{"compound": "Na2InSn2Cl7", "space_group": "Imm2", "method": "ML-HSE06", "predicted E_gap [eV]": 2.64}
{"compound": "HgMg₃Se₄", "space_group": "No. 215", "system": "C_Se center", "method": "an ML model of the study of a defect (r²SCAN, against HSE06's band edges, with one trapped carrier's self-interaction removed)", "remark": "further charges may be stable", "defect formation energy at mid-gap under the most favorable growth conditions [eV]": 5.32}
{"compound": "In₀.₁₈₇₅Al₀.₀₆₂₅Ga₀.₇₅N/ZnO heterojunction (substrate: ZnO(101̄0))", "method": "ML-HSE06 + spin-orbit coupling", "remark": "this method failed a lab check", "barrier height for electrons going from In₀.₁₈₇₅Al₀.₀₆₂₅Ga₀.₇₅N to ZnO [eV]": 0.05}
{"compound": "melt-quenched amorphous Ge–As–Te (8 at.% Ge, 16 at.% As and 76 at.% Te)", "method": "ML-r²SCAN+D3", "remark": "a learned potential made the glass", "ΔE_form [eV/atom]": 0.11}